These calculated values have been blurred a little, so none is exact

Calculations on the Sr-La pair (Sr_Hf–La_Hf) in o-hafnia (Pca21, no. 29) with approximate hybrid DFT (HSE06) yield a binding energy (isolated defects minus complex) for La_Hf^{1-} + Sr_Hf^{0} → (La_Hf–Sr_Hf)^{1-} of -0.72 eV. With approximate hybrid DFT (HSE06), we obtain for the Sn-Se pair (Sn_Si–Se_Si) in diamond cubic silicon (Fd-3m, no. 227) a binding energy (isolated defects minus complex) for p-type limit, E_F = E_v of 0.19 eV.